# Output of a DFT surrogate for real and hypothetical materials (not simulated directly)

When Y$_3$Pt$_2$Au in P4/mmm is calculated with ML-r²SCAN, the bulk modulus is 110 GPa.